CdZn4Se5 (I-4m2), Al-on-Se substitution, in the growth regime where the defect forms most readily / ML-r2SCAN with HSE06 band edges (remark: further charges may be stable) / energy of defect formation with the Fermi level at the gap centre: 2.98 eV